Machine-learning estimates, not calculations

According to estimated HSE06, a complex of C in place of one N atom and Mn substituting for B in hexagonal BN (remark: shallow levels aren't counted) has a transition level above valence band (0/-1) of 3.14 eV.

According to ML-estimated HSE06, Al on La's site next to interstitial Na in hexagonal La2O3 has a neutral binding energy of 0.85 eV.

According to estimated HSE06, the Te-on-As substitution with the C_i defect as its nearest neighbour in ZB GaAs has a binding energy for E_F pinned at the valence band's top of -0.06 eV.

At the ML-predicted HSE06 level, a single Li atom replacing Hf in the first coordination shell of the Ag_Hf substitutional defect in polar orthorhombic HfO2 shows an energy lowering upon pairing, Ag_Hf(-2) + Li_Hf(-3) → Ag_Hf–Li_Hf(-5) of -0.36 eV.

At the ML-predicted HSE06 level, Lu replacing an Al atom paired with a Mn atom occupying an Al site in wurtzite AlN (space group P63mc) (remark: shallow levels aren't counted) shows a +2/+1 thermodynamic level below the CBM of 4.95 eV.

At the surrogate HSE06 level, the nearest-neighbour configuration of Na substituting for Ga and a single W atom replacing Ga in wurtzite GaN shows a binding energy associated with Na_Ga(-2) + W_Ga(+1) → Na_Ga–W_Ga(-1) of 1.2 eV.

According to ML-predicted HSE06, a complex of Mg substituting for C and Sb at a C site in diamond has a binding energy of the complex formed via Mg_C(-1) + Sb_C(+1) → Mg_C–Sb_C(0) of 3.25 eV.

At the estimated r2SCAN level, Ca migration by the vacancy mechanism in SiC (space group P63mc) (4H, on Si's site, paired with a vacancy of Si, charge -4) shows a migration barrier of 3.9 eV.

At the surrogate HSE06 level, a complex of silicon replacing an oxygen atom and a tin atom occupying a gallium site in InGaZnO4 (space group P2/m) (an ordered alloy) shows an energy lowering upon pairing, Si_O(0) + Sn_Ga(+1) → Si_O–Sn_Ga(+1) of 0.39 eV.

According to ML-estimated HSE06, a complex of phosphorus at a zinc site and sulfur at an oxygen site in wurtzite ZnO (space group P63mc) (remark: shallow levels aren't counted) has a thermodynamic +3/+1 level above the valence band of 1.6 eV.

At the ML-estimated HSE06 level, a complex of Be on the Y sublattice and a vacant O site at nearest-neighbour separation in cubic Y2O3 (space group Ia-3) (remark: shallow levels aren't counted) shows a -1/-3 level, VBM-referenced of 5.45 eV.

According to estimated HSE06, Cl on O's site next to interstitial Fe in monoclinic ZrO2 has a binding energy of the pair in charge state +6 of -1.28 eV.